Estimated by a model fitted to DFT

| crystal | symmetry | system | theory | remark | result |
|---|---|---|---|---|---|
| MgO | Fm-3m | Na on Mg's site next to interstitial Mn | surrogate hybrid DFT (HSE06) | - | binding energy for Na_Mg^{1-} + Mn_i^{2+} -> (Na_Mg-Mn_i)^{1+} (positive means attraction) 1.12 eV |
| rhombohedral lithium tantalate | - | migration of the silicon interstitial, +4 charge state | surrogate DFT (r2SCAN) | - | migration barrier 2.48 eV |
| 4H-SiC | P63mc | F on C's site next to Sn on Si's site | surrogate hybrid DFT (HSE06) | - | binding energy for neutral defects (positive means attraction) 1.22 eV |
| HfO2 (hafnium dioxide) | No. 29 | lutetium–rhenium complex (Lu_Hf–Re_Hf) | estimated hybrid DFT (HSE06) | - | binding energy for neutral defects (positive means attraction) 3.58 eV |
| zincblende zinc(II) sulfide | - | migration of the niobium interstitial, +3 charge state | ML-predicted hybrid DFT (HSE06) | - | migration barrier 1.34 eV |
| low quartz (silicon dioxide) | - | carbon–vacancy complex (C_O–V_Si) | ML-hybrid DFT (HSE06) | - | binding energy for C_O^{1-} + V_Si^{2-} -> (C_O-V_Si)^{3-} (positive means attraction) 3.58 eV |
| BN (boron nitride) | No. 216 | silver–carbon complex (Ag_B–C_N) | estimated hybrid DFT (HSE06) | - | binding energy for n-type limit, E_F = E_c (positive means attraction) -2.03 eV |
| ordered Hf0.5Zr0.5O2 | No. 7 | tantalum–titanium complex (Ta_Zr–Ti_Hf), alloy in an ordered configuration | estimated hybrid DFT (HSE06) | shallow levels aren't counted | (0/1−) defect level above the top of the valence band 4.82 eV |
| anatase TiO2 | I41/amd | Nb on Ti's site next to interstitial Na | estimated hybrid DFT (HSE06) | - | binding energy for Fermi level at the host's own trapped hole's level (positive means attraction) -0.12 eV |
| bixbyite scandium(III) oxide | - | diffusion of the Y_Sc-V_Sc complex, -3 charge state | surrogate DFT (r2SCAN) | - | migration barrier 2.82 eV |
| zircon-type ZrSiO4 | - | silver–strontium complex (Ag_Si–Sr_Si) | surrogate hybrid DFT (HSE06) | shallow levels aren't counted | (4−/5−) defect level below the bottom of the conduction band 2.8 eV |
| monoclinic zirconium oxide | - | migration of the silicon interstitial, -2 charge state | estimated DFT (r2SCAN) | - | migration barrier 1.97 eV |
| GaN (gallium(III) nitride) | - | calcium–germanium complex (Ca_Ga–Ge_Ga) | ML-hybrid DFT (HSE06) | - | binding energy for Ca_Ga^{1-} + Ge_Ga^{1+} -> (Ca_Ga-Ge_Ga)^{0} (positive means attraction) 0.56 eV |
| GaP | F-43m | Ge migration by the interstitial mechanism, zinc-blende, charge +4 | ML-estimated DFT (r2SCAN) | - | migration barrier 1.86 eV |
| cuprite dicopper oxide | - | strontium–vacancy complex (Sr_Cu–V_O) | surrogate hybrid DFT (HSE06) | shallow levels aren't counted | (1+/1−) defect level above the top of the valence band 1.71 eV |
| wurtzite AlN | P63mc | Fe on Al's site next to interstitial Al | surrogate hybrid DFT (HSE06) | - | binding energy for E_F = E_v + E_g/2 (positive means attraction) 2.22 eV |
| beta-silicon nitride | No. 176 | hafnium–vacancy complex (Hf_Si–V_N) | surrogate hybrid DFT (HSE06) | shallow levels aren't counted | (2−/3−) defect level above the top of the valence band 5.2 eV |
| β-gallia | - | molybdenum–molybdenum complex (Mo_Ga–Mo_Ga) | estimated hybrid DFT (HSE06) | - | binding energy for Mo_Ga^{0} + Mo_Ga^{0} -> (Mo_Ga-Mo_Ga)^{0} (positive means attraction) 0.19 eV |
| GaAs (gallium(III) arsenide) | - | lanthanum–tungsten complex (La_Ga–W_Ga) | surrogate hybrid DFT (HSE06) | shallow levels aren't counted | (0/1−) defect level above the top of the valence band 1.29 eV |
| Si (silicon) | - | tellurium–manganese complex (Te_Si–Mn_i) | estimated hybrid DFT (HSE06) | shallow levels aren't counted | (2+/1+) defect level below the bottom of the conduction band 0.84 eV |
| θ-aluminium oxide | - | diffusion of the Cd_Al-V_Al complex, -4 charge state | ML-predicted hybrid DFT (HSE06) | - | migration barrier 2.44 eV |
| 2H-tungsten disulphide | No. 194 | complex formed by a sodium interstitial and a vanadium interstitial | estimated hybrid DFT (HSE06) | - | binding energy for Na_i^{1+} + vanadium_i^{2+} -> (Na_i-vanadium_i)^{3+} (positive means attraction) -0.73 eV |
| CuAu-I ordered In0.5Ga0.5As | - | yttrium–vacancy complex (Y_In–V_Ga), alloy in an ordered configuration | ML-predicted hybrid DFT (HSE06) | shallow levels aren't counted | (1−/2−) defect level above the top of the valence band 0.34 eV |
| ZnO (zinc(II) oxide) | - | nitrogen–copper complex (N_O–Cu_i) | ML-hybrid DFT (HSE06) | shallow levels aren't counted | (1+/0) defect level above the top of the valence band 1.39 eV |